Values estimated by a neural network for real and hypothetical materials (not calculations).

## amorphous Ge40As32Te28 (at.%)
ML-r2SCAN with HSE06's shift results
remark: a learned potential made the glass; this method failed a lab check
predicted Tauc band gap: 0.41 eV

## amorphous 78.5SnO2·14WO3·7.5Ga2O3
ML-r2SCAN meta-GGA results
remark: a learned potential made the glass
static dielectric constant: 14.2

## Li3Ag3Bi6Te8S4 in P2/m, at 300 K
ML-r2SCAN meta-GGA results
lattice contribution to thermal conductivity in the isotopically pure limit: 0.57 W m⁻¹ K⁻¹

## Ta5CrFe6W7C6 in Cmm2
ML-r2SCAN meta-GGA results
predicted energy gap: 0.00 eV

## AlP/Ga0.875Al0.125P interface, strained to AlAs0.5P0.5 (001)
ML-HSE06 + SOC results
remark: this method failed a lab check
valence band step from Al0.125Ga0.875P to AlP: -0.55 eV

## AlSb(001)/Er interface
ML-r2SCAN meta-GGA results
specific interface energy γ_i: -1.65 J/m^2

## SrMgPd5Si2 (strontium magnesium palladium silicide) in P4/mmm, tetragonal
ML-r2SCAN meta-GGA results
B_0: 113 GPa

## CdZnTe2(100) (P-4m2) [zincblende (110)] on a LaOF(001) (P4/nmm) substrate
ML-r2SCAN+rVV10 with HSE06 band edges results
valence band step from LaOF to CdZnTe2: 2.37 eV

## (103) Ag2NaSbS4 surface in I-42m, tetragonal, from the bulk band edges
ML-HSE06 hybrid DFT results
ionisation energy: 6.02 eV

## Eu2ZnB2O6 in C2/m, monoclinic, strontium-on-europium substitution
ML-r2SCAN+rVV10 with HSE06 band edges results
remark: further charges may be stable
trap level E_t − E_v (0/-): 2.11 eV

## Li-Ag-Pt compound Li4Ag4Pt in I4/mmm, tetragonal
ML-r2SCAN meta-GGA results
ΔE_f: -0.22 eV/atom

## Au in Fm-3m, Au migration by the vacancy mechanism, path: the easiest
ML-r2SCAN on a learned potential's paths results
barrier height for migration: 0.54 eV

## CsInTeO3BrI in P-1, triclinic, temperature: 300
ML-r2SCAN meta-GGA results
r2SCAN-BTE orientationally averaged lattice thermal conductivity at 300 K in the isotopically pure limit: 0.46 W m⁻¹ K⁻¹

## film of In(101) on α-MoB-structured WB(112)
ML-r2SCAN+rVV10 results
remark: this method failed a lab check
work of separation: 1.87 J/m^2

## Sc-Ni-Ir-Sn compound ScNiIrSn in F-43m, cubic
ML-r2SCAN meta-GGA results
ħω_p: 2.95 eV

## RhNiScLa4Se4 in P-3m1, trigonal
ML-r2SCAN+rVV10 results
B_0: 75 GPa

## Ba5In6O14 (barium indium oxide) in Cmc21, orthorhombic
ML-r2SCAN meta-GGA results
effective mass of holes: 8.0 m₀

## Ti-Am-Ga compound Ti2AmGa in P4/mmm, tetragonal
ML-r2SCAN meta-GGA results
ΔE_f: -0.26 eV/atom

## V2GaC(0001) (P63/mmc)/GaN(110) (F-43m), fit 2
ML-r2SCAN+rVV10 with HSE06 band edges results
remark: this method failed a lab check
n-SBH: 0.56 eV

## Y8CSe4S3 in R-3m, rhombohedral
ML-r2SCAN+rVV10 results
ħω_p: 3.13 eV

## Lu3Mg2C4 (lutetium magnesium carbide) in R-3m, rhombohedral
ML-DFT (PBEsol) results
predicted energy gap: 0.00 eV

## CaSiS3 in C2/c, monoclinic
ML-r2SCAN+rVV10 and HSE06 results
electronic part of the relative permittivity (ε_el): 4.49

## amorphous Si44C22Cu22Mg12 at 2.071 g/cm³
ML-r2SCAN+rVV10 results
remark: a learned potential made the glass
Young's modulus E: 108 GPa

## RbGaBiH (rubidium gallium bismuth hydride) in P3m1, trigonal
ML-r2SCAN+rVV10 results
ΔE_f: -0.34 eV/atom